Values estimated by a neural network for materials that may not exist (not calculations):

[ML-DFT (r2SCAN)] Ho8OSr3 in P63mc: universal elastic anisotropy (A_U) = 0.132